Machine-learning estimates for real and hypothetical materials (not calculations)

1. Sn (100)/monolayer ZrSe$_{3}$ contact: ML-r2SCAN+rVV10 with HSE06 band edges (remark: this method failed a lab check) barrier height Φ$_{Bn}$ 0.4 eV
2. Mo (110)/monolayer Bi$_{2}$Te$_{3}$ contact: ML-r2SCAN+rVV10 with HSE06 band edges (remark: this method failed a lab check) barrier height Φ$_{Bn}$ -0.7 eV
3. monolayer ZrS3 on Mo(110): ML-r2SCAN+rVV10 with HSE06 band edges (remark: this method failed a lab check) barrier height Φ$_{Bn}$ 0.0 eV
4. Mo (111)/monolayer MoTe$_{2}$ contact: ML-r2SCAN+rVV10 with HSE06 band edges (remark: this method failed a lab check) barrier height Φ$_{Bn}$ 0.6 eV
5. V (100)/monolayer ZrS$_{2}$ contact: ML-r2SCAN+rVV10 with HSE06 band edges (remark: this method failed a lab check) barrier height Φ$_{Bn}$ 0.8 eV
6. Ni (100)/monolayer HfS$_{2}$ contact: ML-r2SCAN+rVV10 with HSE06 band edges (remark: this method failed a lab check) barrier height Φ$_{Bn}$ 0.4 eV
7. VTe$_{2}$/monolayer BiOCl contact: ML-r2SCAN+rVV10 with HSE06 band edges (remark: this method failed a lab check) barrier height Φ$_{Bn}$ 0.2 eV
8. Pd (100)/monolayer BiOI contact: ML-r2SCAN+rVV10 with HSE06 band edges (remark: this method failed a lab check) barrier height Φ$_{Bn}$ -0.2 eV
9. monolayer GaTe on Ti2CCl2: ML-r2SCAN+rVV10 with HSE06 band edges (remark: this method failed a lab check) barrier height Φ$_{Bn}$ 1.1 eV
10. TiN (110)/monolayer GaS contact: ML-r2SCAN+rVV10 with HSE06 band edges (remark: this method failed a lab check) barrier height Φ$_{Bn}$ 0.9 eV
11. PdTe$_{2}$/monolayer MoS$_{2}$ contact: ML-r2SCAN+rVV10 with HSE06 band edges (remark: this method failed a lab check) barrier height Φ$_{Bn}$ 0.7 eV
12. VN (100)/monolayer SnSe contact: ML-r2SCAN+rVV10 with HSE06 band edges (remark: this method failed a lab check) barrier height Φ$_{Bn}$ 0.4 eV
13. In (101)/monolayer HfSe$_{2}$ contact: ML-r2SCAN+rVV10 with HSE06 band edges (remark: this method failed a lab check) barrier height Φ$_{Bn}$ 0.2 eV
14. Zn (0001)/monolayer ZrS$_{3}$ contact: ML-r2SCAN+rVV10 with HSE06 band edges (remark: this method failed a lab check) barrier height Φ$_{Bn}$ 0.1 eV
15. monolayer Sb2Te3 on TiTe2: ML-r2SCAN+rVV10 with HSE06 band edges (remark: this method failed a lab check) barrier height Φ$_{Bn}$ 0.4 eV
16. monolayer TiS3 on Rh(100): ML-r2SCAN+rVV10 with HSE06 band edges (remark: this method failed a lab check) barrier height Φ$_{Bn}$ 0.1 eV
17. monolayer WS2 on Bi(01-12): ML-r2SCAN+rVV10 with HSE06 band edges (remark: this method failed a lab check) barrier height Φ$_{Bn}$ 0.5 eV
18. NiSi$_{2}$ (111)/monolayer GaTe contact: ML-r2SCAN+rVV10 with HSE06 band edges (remark: this method failed a lab check) barrier height Φ$_{Bn}$ 0.9 eV
19. TiN (100)/monolayer MoS$_{2}$ contact: ML-r2SCAN+rVV10 with HSE06 band edges (remark: this method failed a lab check) barrier height Φ$_{Bn}$ 0.1 eV
20. Bi (0001)/monolayer GeSe contact: ML-r2SCAN+rVV10 with HSE06 band edges (remark: this method failed a lab check) barrier height Φ$_{Bn}$ 1.0 eV
21. NiTe$_{2}$/monolayer ZrNCl contact: ML-r2SCAN+rVV10 with HSE06 band edges (remark: this method failed a lab check) barrier height Φ$_{Bn}$ 0.2 eV
22. Ag (100)/monolayer BiOI contact: ML-r2SCAN+rVV10 with HSE06 band edges (remark: this method failed a lab check) barrier height Φ$_{Bn}$ -0.6 eV
23. RhTe$_{2}$/monolayer Sb$_{2}$Te$_{3}$ contact: ML-r2SCAN+rVV10 with HSE06 band edges (remark: this method failed a lab check) barrier height Φ$_{Bn}$ 0.2 eV
24. Ru (0001)/monolayer GaSe contact: ML-r2SCAN+rVV10 with HSE06 band edges (remark: this method failed a lab check) barrier height Φ$_{Bn}$ 0.9 eV
25. monolayer Bi2Te3 on MoSi2(110): ML-r2SCAN+rVV10 with HSE06 band edges (remark: this method failed a lab check) barrier height Φ$_{Bn}$ -0.7 eV
26. 1T-TaSe$_{2}$/monolayer BiOCl contact: ML-r2SCAN+rVV10 with HSE06 band edges (remark: this method failed a lab check) barrier height Φ$_{Bn}$ 0.4 eV
27. Pb (111)/monolayer antimonene contact: ML-r2SCAN+rVV10 with HSE06 band edges (remark: this method failed a lab check) barrier height Φ$_{Bn}$ 0.6 eV
28. PtTe$_{2}$/monolayer SnSe contact: ML-r2SCAN+rVV10 with HSE06 band edges (remark: this method failed a lab check) barrier height Φ$_{Bn}$ 0.9 eV
29. Nb$_{2}$CS$_{2}$/monolayer PdSe$_{2}$ contact: ML-r2SCAN+rVV10 with HSE06 band edges (remark: this method failed a lab check) barrier height Φ$_{Bn}$ 1.7 eV
30. Fe (100)/monolayer SnSe$_{2}$ contact: ML-r2SCAN+rVV10 with HSE06 band edges (remark: this method failed a lab check) barrier height Φ$_{Bn}$ 0.3 eV
31. monolayer ZrS2 on TaN(100): ML-r2SCAN+rVV10 with HSE06 band edges (remark: this method failed a lab check) barrier height Φ$_{Bn}$ 0.4 eV
32. Ti (0001)/monolayer MoSSe (S side down) contact: ML-r2SCAN+rVV10 with HSE06 band edges (remark: this method failed a lab check) barrier height Φ$_{Bn}$ 0.8 eV